Q: What does ML-r²SCAN+rVV10 with HSE06 band edges give for Hᵢ in As₂BeNa₂Sn (space group P3m1, No. 156) (under the most favorable growth conditions for the defect) (remark: further charges may be stable)?
A: The formation energy E_f of the defect with charge -1 for a Fermi level at the top of the valence band is 1.79 eV.

Q: What does ML-r²SCAN+rVV10 shifted to the HSE06 gap give for CsSe₂Y (space group R-3m, No. 166)?
A: The index of refraction at 589 nm for light polarized perpendicular to the c-axis is 2.41.

Q: What does ML-r2SCAN meta-GGA give for Ca₃Co₂IrSc₃Ta₃ (space group P-1, No. 2)?
A: The C13 is 42 GPa.

Task: estimate the ML-r2SCAN meta-GGA result for CaSi2O5 (space group P-3) (at 300 K).
Answer: isochoric heat capacity per unit volume 2.56 MJ/(m³ K)

Task: estimate the ML-r2SCAN meta-GGA result for La₂Ni₂Sn (space group Cmmm, No. 65).
Answer: average speed of sound 1.93 km s⁻¹

Q: What does ML-r²SCAN+rVV10 give for cubic GaN(110) with a BaNb₂O₆(001) overlayer?
A: The interfacial dipole energy is -0.94 eV.

Q: What does ML-r²SCAN+U give for Al₄FeO₈Zn (space group F-43m, No. 216)?
A: The vib. free energy (298 K) is 67 meV atom⁻¹.

Q: What does ML-r²SCAN+U shifted to the HSE06 gap give for O₉S₄Sr (space group P4/n, No. 85)?
A: The direct absorption edge (α = 10 μm⁻¹) is 5.82 eV.